Al<sub>19</sub>Ta<sub>15</sub>O<sub>66</sub> glass
functional: ML-r2SCAN+rVV10
remark: a learned potential made the glass
ΔE<sub>form</sub>: -3.1 eV atom⁻¹

amorphous Ni70Pt24Ta6
functional: ML-DFT-r2SCAN
remark: a learned potential made the glass
ΔE<sub>form</sub>: 0.0 eV atom⁻¹

zirconium-carbon-hydrogen glass (13 at.% Zr, 68 at.% C and 19 at.% H, mass density 1.798 g cm⁻³)
functional: ML-r2SCAN+rVV10
remark: a learned potential made the glass
ΔE<sub>form</sub>: 0.1 eV atom⁻¹

glassy Cu<sub>3</sub>Zr<sub>2</sub>
functional: ML-DFT-r2SCAN
remark: a learned potential made the glass
ΔE<sub>form</sub>: -0.1 eV atom⁻¹

Zr<sub>16.5</sub>Ta<sub>9.1</sub>Y<sub>3.6</sub>Si<sub>3.2</sub>O<sub>67.6</sub> glass
functional: ML-r2SCAN+rVV10
remark: a learned potential made the glass
ΔE<sub>form</sub>: -3.4 eV atom⁻¹

amorphous Si65Ca29P6 oxide
functional: ML-r2SCAN+rVV10
remark: a learned potential made the glass
ΔE<sub>form</sub>: -3.1 eV atom⁻¹

boron-carbon glass (6 at.% B and 94 at.% C, mass density 2.369 g cm⁻³)
functional: ML-r2SCAN+rVV10
remark: a learned potential made the glass
ΔE<sub>form</sub>: 0.6 eV atom⁻¹

Si<sub>23.4</sub>Ca<sub>6.6</sub>Zr<sub>3.6</sub>Zn<sub>2.9</sub>O<sub>63.5</sub> glass
functional: ML-r2SCAN+rVV10
remark: a learned potential made the glass
ΔE<sub>form</sub>: -3.0 eV atom⁻¹

indium-germanium-boron-tellurium glass (39 at.% In, 12 at.% Ge, 9 at.% B and 40 at.% Te)
functional: ML-r2SCAN+rVV10
remark: a learned potential made the glass
ΔE<sub>form</sub>: -0.1 eV atom⁻¹

amorphous Si–Al–Ti–O (31.5 at.% Si, 1 at.% Al, 1 at.% Ti and 66.5 at.% O)
functional: ML-r2SCAN+rVV10
remark: a learned potential made the glass
ΔE<sub>form</sub>: -3.0 eV atom⁻¹

Si<sub>27.4</sub>La<sub>12.9</sub>O<sub>31.1</sub>N<sub>28.7</sub> glass
functional: ML-r2SCAN+rVV10
remark: a learned potential made the glass
ΔE<sub>form</sub>: -2.3 eV atom⁻¹

Si<sub>37.8</sub>Ba<sub>3.7</sub>O<sub>17</sub>N<sub>41.5</sub> glass
functional: ML-r2SCAN+rVV10
remark: a learned potential made the glass
ΔE<sub>form</sub>: -1.6 eV atom⁻¹

Al<sub>34.5</sub>Si<sub>2.3</sub>P<sub>1.9</sub>O<sub>61.2</sub> glass
functional: ML-r2SCAN+rVV10
remark: a learned potential made the glass
ΔE<sub>form</sub>: -3.2 eV atom⁻¹

Si<sub>22.6</sub>Ba<sub>11.3</sub>Zr<sub>5.1</sub>O<sub>49.4</sub>N<sub>11.6</sub> glass
functional: ML-r2SCAN+rVV10
remark: a learned potential made the glass
ΔE<sub>form</sub>: -2.8 eV atom⁻¹

Ti<sub>29.7</sub>Al<sub>5.7</sub>O<sub>58.2</sub>N<sub>6.5</sub> glass
functional: ML-r2SCAN+rVV10
remark: a learned potential made the glass
ΔE<sub>form</sub>: -3.1 eV atom⁻¹

Sn<sub>17</sub>Ga<sub>12.4</sub>Hf<sub>6</sub>O<sub>64.6</sub> glass
functional: ML-r2SCAN+rVV10
remark: a learned potential made the glass
ΔE<sub>form</sub>: -2.2 eV atom⁻¹

amorphous Si53C47 at 2.644 g/cm³
functional: ML-r2SCAN+rVV10
remark: a learned potential made the glass
ΔE<sub>form</sub>: 0.2 eV atom⁻¹

glassy cobalt-iron-silicon (75 at.% Co, 3 at.% Fe and 22 at.% Si)
functional: ML-DFT-r2SCAN
remark: a learned potential made the glass
ΔE<sub>form</sub>: -0.1 eV atom⁻¹

amorphous Ge24As6Se70
functional: ML-r2SCAN+rVV10
remark: a learned potential made the glass
ΔE<sub>form</sub>: -0.1 eV atom⁻¹

glassy cobalt-zirconium-iron (71 at.% Co, 24 at.% Zr and 5 at.% Fe)
functional: ML-DFT-r2SCAN
remark: a learned potential made the glass
ΔE<sub>form</sub>: -0.1 eV atom⁻¹

germanium-selenium-sulfur glass (25 at.% Ge, 49 at.% Se and 26 at.% S)
functional: ML-r2SCAN+rVV10
remark: a learned potential made the glass
ΔE<sub>form</sub>: -0.2 eV atom⁻¹

amorphous Hf86Si14 oxide
functional: ML-r2SCAN+rVV10
remark: a learned potential made the glass
ΔE<sub>form</sub>: -3.6 eV atom⁻¹

amorphous Fe51Hf27La22 oxynitride with 46% N
functional: ML-r2SCAN+rVV10
remark: a learned potential made the glass
ΔE<sub>form</sub>: -2.1 eV atom⁻¹

amorphous Ti44Ta35Nb21 oxide
functional: ML-r2SCAN+rVV10
remark: a learned potential made the glass
ΔE<sub>form</sub>: -3.1 eV atom⁻¹